At the ML model of an optimally tuned hybrid with spin-orbit coupling level, GeB2O4 [R-3] shows a predicted band gap of 5.87 eV.

At the ML-HSE level, monoclinic KLa5C2Cl10 [P2_1/c] shows a predicted band gap of 2.74 eV.

At the ML-HSE level, monoclinic Ba3In2TeO9 [C2/m] shows a predicted band gap of 2.15 eV.

At the ML-HSE level, V2SnTe2Mo6O18 [Cm] shows a predicted band gap of 1.52 eV.

At the ML-HSE level, orthorhombic Ba3PuO4Cl4 [Pmm2] shows a predicted band gap of 2.84 eV.

At the ML-HSE level, tetragonal H29C24N7Cl2O6 [P-42c] shows a predicted band gap of 3.87 eV.

At the ML-HSE level, Rb2SrThSe4 [P2/m] shows a predicted band gap of 2.82 eV.

At the ML-GW (G0W0 from r²SCAN) level, triclinic CeGe3O8 [P1] shows a predicted band gap of 4.78 eV.

At the ML-HSE level, triclinic C16H6F10As2 [P-1] shows a predicted band gap of 3.85 eV.

At the ML-G0W0 with spin-orbit coupling level, tetragonal Ga2SiS5 [P4_2/nnm] shows a predicted band gap of 3.23 eV.

According to ML-HSE, CaNdNiTaO6 [P4/m] (remark: 4f levels left out) has a predicted band gap of 4.93 eV.

According to ML-HSE, rhombohedral NiHf3S6 [R-3] has a predicted band gap of 0.14 eV.

According to ML-HSE, monoclinic Sr5SnO8 [P2/m] has a predicted band gap of 3.90 eV.

According to ML-HSE, trigonal K2Ti2Sn2O7 [P-3m1] has a predicted band gap of 3.53 eV.

According to ML-HSE, V2W3O14 [Cm] has a predicted band gap of 2.68 eV.

According to ML-HSE, orthorhombic Sr2ZrCo2Pd2O10 [Amm2] has a predicted band gap of 1.19 eV.

At the ML-HSE level, HgBe4O5 [I4/m] shows a predicted band gap of 2.68 eV.

At the ML-HSE level, orthorhombic CoNi2Zn [Pmmm] shows a predicted band gap of 0.00 eV.

At the ML-GW (G0W0 from r²SCAN) level, Al2Ge3O9 [P-1] shows a predicted band gap of 5.87 eV.

According to ML-HSE, triclinic Ba2Ca5Mg2Al2Te4Se8 [P-1] has a predicted band gap of 2.79 eV.

At the ML-HSE level, trigonal Mg2TeSe [P3m1] shows a predicted band gap of 2.70 eV.

At the ML-HSE level, orthorhombic CeTaN3 [Cmcm] shows a predicted band gap of 1.10 eV.

According to an ML model of an optimally tuned hybrid, SiAsO3N [P1] has a predicted band gap of 7.12 eV.

According to ML-HSE, CsRb2CaCl5 [P-1] has a predicted band gap of 6.29 eV.